Bi6 O9 S16 V8 [C2/m, #12]
functional: ML-r²SCAN shifted to the HSE06 gap + SOC
direct contribution to the absorption coefficient at 589 nm: 18.3 per μm